These calculated values have been blurred a little, so none is exact

- monoclinic HfO2 (space group P21/c), Sr on Hf's site next to a vacancy of O: approximate HSE06 (remark: the host may rearrange around Sr_Hf–v_O(+2); a lower state of Sr_Hf–v_O(+2) may be missing) (0/2+) CTL above the VBM 0.82 eV